Crystal, Theory, Result
"InAlSb (In content 25%)/AlGaSb (Al content 87.5%), (001) orientation, at the in-plane lattice constant of InAs", ML-HSE06 with spin–orbit coupling, estimated band gap E_g of Al0.875Ga0.125Sb 1.4 eV
In0.25Al0.125Ga0.625As/In0.4375Al0.5625As0.1875P0.8125 on Ge(110), ML-HSE06 with spin–orbit coupling, estimated band gap E_g of In0.4375Al0.5625As0.1875P0.8125 2.0 eV